Compound & Space group & System & Method & Remark & Result \\
\hline
C4H8N3O3P & P21 & - & ML-r²SCAN+rVV10 shifted to the HSE06 gap & - & estimated absorption edge offset above Eg 0.060 eV \\
Hf2S & P63/mmc & - & ML-r2SCAN meta-GGA & - & square root of the mean-square Fermi velocity 4.21 ×10⁵ m/s \\
BaCaAcSbO6 & P42 & - & ML-r²SCAN+U & - & phonon free energy Fph(1000 K) -273 meV per atom \\
Ca2PO3N & Cmc21 & - & ML-r2SCAN meta-GGA & - & high-frequency polarizability α∞ 8.8 Å³ per formula unit \\
amorphous Ta82Sc14Y4 oxynitride with 50% N & - & - & ML-r²SCAN+rVV10 & a learned potential made the glass & mean coordination of the cations 5.46 \\
CoSr4O8 & C2/m & at 300 K & ML-r²SCAN+U & - & thermal-conductivity-weighted median phonon group velocity 2.79 km s⁻¹ \\
Nb4SnB3 & P63/mmc & - & ML-r2SCAN meta-GGA & - & bulk modulus of elasticity 192 GPa \\
SrBaRu2O8 & P-3m1 & - & ML-r²SCAN shifted to the HSE06 gap & - & birefringence (λ = 589 nm) 0.083 \\